ML estimates (not first-principles results):

GeMnO₆Sr₂ (Fm3̄m) was studied in ML-r2SCAN + SOC, where its SOC-induced spin-splitting parameter α (conduction band) equals 0.0000 eV Å.

Within ML-HSE06 + SOC, the InAsP (81.25% P)–In₀.₆₂₅Al₀.₃₇₅As₀.₄₃₇₅P₀.₅₆₂₅ heterointerface, pseudomorphic on AlAs₀.₄₃₇₅Sb₀.₅₆₂₅(001) is found to have a predicted Eg(InAs₀.₁₈₇₅P₀.₈₁₂₅) of 1.12 eV.